Rough figures, taken from calculations and perturbed at random

With approximate HSE06, we obtain for a vacancy on the O sublattice immediately neighbouring a vacancy on the Al sublattice in α-Al2O3 (remark: v_Al–v_O(+3) can rearrange into a lower defect; the host may rearrange around v_Al–v_O(+3); v_Al(+3) can rearrange into a lower defect; the host may rearrange around v_Al(+3); v_Al can rearrange into a lower defect) a binding energy when E_F lies at the valence band's top of 0.61 eV.